Surrogate-model predictions

[estimated HSE06] tetragonal zirconium oxide, migration of the Sn interstitial, 2+ charge state: migration barrier = 1.75 eV
[ML-estimated r2SCAN] rocksalt titanium monocarbide, Bi–vacancy pair moving on the Ti sublattice: migration barrier = 5.44 eV
[estimated HSE06] ZnTe in F-43m, Pt migration by the interstitial mechanism, zinc-blende, charge +1: migration barrier = 0.43 eV
[ML-estimated r2SCAN] rutile germanium oxide, migration of the Co interstitial, neutral charge state: migration barrier = 0.2 eV
[surrogate r2SCAN] SiC in F-43m, Re migration by the vacancy mechanism, 3C, on C's site, paired with a vacancy of C, charge 0: migration barrier = 4.33 eV
[surrogate r2SCAN] θ-aluminium oxide, migration of the As interstitial, 5+ charge state: migration barrier = 2.21 eV
[estimated HSE06] La2O3 in P-3m1, Nb migration by the vacancy mechanism, hexagonal, on La's site, paired with a vacancy of La, charge -2: migration barrier = 1.98 eV